These calculated values have been blurred a little, so none is exact

formula	system	functional	remark	result
monoclinic hafnium dioxide	interstitial C (C_i) diffusion, q = -2	approximate HSE06	-	barrier to migration along the (1 0 0) plane 2.85 eV
α-quartz silicon dioxide	Si vacancy paired with F incorporated on the O sublattice	approximate HSE06	the host may rearrange around v_Si(-2)	Eb ((F_O–V_Si)^-1 formed from F_O^+1 + V_Si^-2, energy released on pairing) 5.12 eV
α-stannous oxide	N incorporated on the O sublattice paired with F incorporated on the O sublattice	approximate HSE06	-	Eb (neutral defects, energy released on pairing) 0.36 eV
hafnon (hafnium orthosilicate)	P incorporated on the Si sublattice paired with B incorporated on the Si sublattice	approximate HSE06	-	Eb (neutral defects, energy released on pairing) 6.11 eV